Estimates from a network trained on simulations (not first-principles results)

Within ML-r2SCAN, Pb₃Tc/amorphous hafnium silicate, interfacial oxygen 7 nm⁻² (remark: a learned potential made the glass) is found to have a unrelaxed work of separation of 1.44 J/m².
Lu3Cr on amorphous SiO2 was studied in ML-r2SCAN (remark: a learned potential made the glass), where its unrelaxed work of separation equals 3.36 J/m².
crystalline MoOs on amorphous ZrO2 was studied in ML-r2SCAN (remark: a learned potential made the glass), where its unrelaxed work of separation equals 2.89 J/m².
crystalline ScTa/amorphous hafnium oxide was studied in ML-r2SCAN (remark: a learned potential made the glass), where its unrelaxed work of separation equals 4.11 J/m².
Within ML-r2SCAN, Ir₃Y/amorphous hafnium oxide (remark: a learned potential made the glass) is found to have a unrelaxed work of separation of 3.04 J/m².
crystalline Tc on amorphous ZrO2 was studied in ML-r2SCAN (remark: a learned potential made the glass), where its unrelaxed work of separation equals 2.41 J/m².
Within ML-r2SCAN, MoOs on amorphous HfO2 (remark: a learned potential made the glass) is found to have a unrelaxed work of separation of 2.81 J/m².
Within ML-r2SCAN, InLu on amorphous Al2O3 (remark: a learned potential made the glass) is found to have a unrelaxed work of separation of 2.49 J/m².
crystalline CuNb on amorphous Al2O3 was studied in ML-r2SCAN (remark: a learned potential made the glass), where its unrelaxed work of separation equals 2.62 J/m².
Ba3Sc on amorphous Al2O3 was studied in ML-r2SCAN (remark: a learned potential made the glass), where its unrelaxed work of separation equals 2.72 J/m².
Within ML-r2SCAN, CaZr on amorphous HfO2 (remark: a learned potential made the glass) is found to have a unrelaxed work of separation of 3.03 J/m².
Within ML-r2SCAN, Tc₃Pt/amorphous alumina, interfacial oxygen 4.5 nm⁻² (remark: a learned potential made the glass) is found to have a unrelaxed work of separation of 2.00 J/m².